Provenance: each value below was estimated by a machine-learned model emulating the named method, and none was calculated or measured. Some random noise has been added.

Evaluating the binding energy (neutral pair relative to its separate neutral parts, positive if bound) for La occupying one Zr site immediately neighbouring substitutional Zn on the Zr site in ZrO2 with ML-HSE06 gives -0.16 eV.
With exchange and correlation described by ML-HSE06, the neutral-pair binding energy for one O atom in place of a host Si atom as a nearest neighbour of substitutional Fe on the Ge site in SiGe, ordered as zinc blende (the real alloy is random) is 1.9 eV.
With exchange and correlation described by ML-r2SCAN, the interfacial segregation energy (energy at the preferred interface site, taking the semiconductor interior as zero) for one Mo atom in an interstitial position at the interface of CoSi (FeSi type) on Ge(001) (remark: an idealized interface) is -3.38 eV.
We consider the Zr vacancy directly beside substitutional vanadium on the Zr site in ZrSiO4 (I41/amd), for which the ML-HSE06 binding energy (cost of moving the two defects far apart, all species neutral) is about 4.2 eV.
